Estimated by a model fitted to DFT

We ran estimated r²SCAN+rVV10 on the NbO(110)/ScSi(010) interface and found that its interface separation energy is 1.64 J/m².
We ran estimated r²SCAN+rVV10 on the Nb(100)/Ta5Si3(211) interface and found that its interface separation energy is 4.45 J/m².